Estimated by a model fitted to DFT

Calculations on the LiF (110) (rock salt type)–TiN (001) interface with ML-predicted r2SCAN+rVV10 (remark: this method failed a lab check: a work of adhesion's change between two substrates) yield a work of separation of 0.7 J m⁻².
With ML-predicted r2SCAN+rVV10, we obtain for P6$_{2}$22 NbSi$_{2}$ (10$\bar{1}$1) on top of P6$_{3}$/mmc InSe (0001) (remark: this method failed a lab check: work of separation) a work of separation of 0.6 J m⁻².
With ML-predicted r2SCAN+rVV10, we obtain for Zn(0001) on Zr-ended ZrB2(0001) (aluminium diboride structure) (remark: this method has passed no lab check, and failed one on pairs that react) a work of separation of 3.2 J m⁻².
Calculations on Pm$\bar{3}$m LaMg (100) on top of I$\bar{4}$2d CaGeN$_{2}$ (001) with ML-predicted r2SCAN+rVV10 (remark: this method failed a lab check: work of separation) yield a work of separation of 3 J m⁻².
With ML-predicted r2SCAN+rVV10, we obtain for P$\bar{6}$m2 MoC (10$\bar{1}$1) on top of Cmcm InI (111) (remark: this method failed a lab check: work of separation) a work of separation of 1.2 J m⁻².
With ML-predicted r2SCAN+rVV10, we obtain for F$\bar{4}$3m GaP (110) on top of Fm$\bar{3}$m RbCl (110) a work of separation of 0.3 J m⁻².
Calculations on the Al-terminated Ti$_{3}$AlC$_{2}$ (0001) (312 MAX type)–TiN (001) interface with ML-predicted r2SCAN+rVV10 (remark: this method has passed no lab check, and failed one on pairs that react) yield a work of separation of 1.4 J m⁻².
Calculations on Pnma MoGe$_{2}$ (101) on top of P6$_{3}$/mmc Er (10$\bar{1}$0) with ML-predicted r2SCAN+rVV10 yield a work of separation of 3.7 J m⁻².
Calculations on Pnma Sb$_{2}$S$_{3}$ (100) on top of Pbca ZnAs (010) with ML-predicted r2SCAN+rVV10 yield a work of separation of 0.3 J m⁻².
With ML-predicted r2SCAN+rVV10, we obtain for Fm$\bar{3}$m ErSb (100) on top of I4/m Nb$_{4}$N$_{5}$ (001) a work of separation of 1.4 J m⁻².
Calculations on Pm$\bar{3}$m CuAu$_{3}$ (111) on top of P6$_{3}$/mmc Er (0001) with ML-predicted r2SCAN+rVV10 yield a work of separation of 3.4 J m⁻².
With ML-predicted r2SCAN+rVV10, we obtain for Pm$\bar{3}$m ThTe (110) on top of Fd$\bar{3}$m NdPt$_{2}$ (110) a work of separation of 2.9 J m⁻².
With ML-predicted r2SCAN+rVV10, we obtain for P$\bar{3}$m1 MgBr$_{2}$ (0001) on top of Pmn2$_{1}$ Ag$_{3}$AsS$_{4}$ (010) a work of separation of 0.2 J m⁻².
With ML-predicted r2SCAN+rVV10, we obtain for Fd-3m ZrMo2(100) on Fm-3m MgS(100) (remark: this method failed a lab check: work of separation) a work of separation of 1.9 J m⁻².
Calculations on Pna2$_{1}$ ZnSiN$_{2}$ (010) on top of P4$_{2}$/nmc HfO$_{2}$ (100) with ML-predicted r2SCAN+rVV10 yield a work of separation of 2 J m⁻².
With ML-predicted r2SCAN+rVV10, we obtain for Pm-3m TiIr3(110) on Pnma GdAlO3(001) (remark: this method failed a lab check: work of separation) a work of separation of 3.1 J m⁻².
Calculations on the BaO-terminated BaSnO$_{3}$ (001) (cubic perovskite type)–Pb (111) interface with ML-predicted r2SCAN+rVV10 (remark: this method failed a lab check: a work of adhesion's change between two substrates) yield a work of separation of 0.5 J m⁻².
With ML-predicted r2SCAN+rVV10, we obtain for P4/nmm LaCuOS (001) on top of P$\bar{3}$m1 SrMg$_{2}$Sb$_{2}$ (0001) a work of separation of 1.3 J m⁻².
With ML-predicted r2SCAN+rVV10, we obtain for Fm$\bar{3}$m CaSe (100) on top of I$\bar{4}$2m Ag$_{2}$BaGeS$_{4}$ (001) a work of separation of 0.4 J m⁻².
Calculations on the PbWO$_{4}$ (001) (scheelite type)–Pd (001) interface with ML-predicted r2SCAN+rVV10 (remark: this method failed a lab check: a work of adhesion's change between two substrates) yield a work of separation of 0.9 J m⁻².
Calculations on Im$\bar{3}$m Cs (110) on top of Pm$\bar{3}$m FeNi$_{3}$ (110) with ML-predicted r2SCAN+rVV10 yield a work of separation of 1 J m⁻².
Calculations on I4/mcm CuAl$_{2}$ (110) on top of Pnma SrNbO$_{3}$ (010) with ML-predicted r2SCAN+rVV10 yield a work of separation of 1.9 J m⁻².
Calculations on I4/mmm TaNi$_{2}$ (001) on top of R$\bar{3}$m Ti$_{8}$C$_{5}$ (01$\bar{1}$2) with ML-predicted r2SCAN+rVV10 yield a work of separation of 4.6 J m⁻².
With ML-predicted r2SCAN+rVV10, we obtain for F$\bar{4}$3m LiAlSi (110) on top of I$\bar{4}$2d CuInSe$_{2}$ (110) a work of separation of 1.6 J m⁻².
With ML-predicted r2SCAN+rVV10, we obtain for Sn(100) on Ga2O3(0001) (corundum structure) (remark: this method failed a lab check: a work of adhesion's change between two substrates) a work of separation of 0.8 J m⁻².
Calculations on Fm$\bar{3}$m NbN (100) on top of Pm$\bar{3}$m BaSnO$_{3}$ (100) with ML-predicted r2SCAN+rVV10 (remark: this method failed a lab check: work of separation) yield a work of separation of 2.2 J m⁻².
With ML-predicted r2SCAN+rVV10, we obtain for the Ta-terminated Ta$_{2}$N (10$\bar{1}$1) (ε-Fe2N type)–Ir (001) interface (remark: this method has passed no lab check, and failed one on pairs that react) a work of separation of 6.1 J m⁻².
Calculations on Fm$\bar{3}$m Al (110) on top of Pmmn Cu$_{3}$Al (001) with ML-predicted r2SCAN+rVV10 yield a work of separation of 2.4 J m⁻².
With ML-predicted r2SCAN+rVV10, we obtain for Pnma Ni$_{2}$Si (100) on top of Fd$\bar{3}$m Si (110) (remark: this method failed a lab check: work of separation) a work of separation of 3.6 J m⁻².
With ML-predicted r2SCAN+rVV10, we obtain for P4mm BaTiO$_{3}$ (100) on top of P$\bar{4}$m2 CdZnTe$_{2}$ (001) [zincblende (100)] a work of separation of 0.7 J m⁻².
With ML-predicted r2SCAN+rVV10, we obtain for Cmcm CrB(111) on Immm Na2PtO2(011) (remark: this method failed a lab check: work of separation) a work of separation of 0.8 J m⁻².
Calculations on P6$_{3}$/mmc InGaO$_{3}$ (11$\bar{2}$0) on top of Pbcn BiVO$_{4}$ (010) with ML-predicted r2SCAN+rVV10 yield a work of separation of 0.7 J m⁻².